Estimated by a model fitted to DFT

ML-estimated HSE06 predicts that a complex of the Co interstitial and a substitutional Ca impurity at the Hf site in m-hafnium oxide has a complex binding energy (neutral defects, energy released on pairing) of 5.88 eV.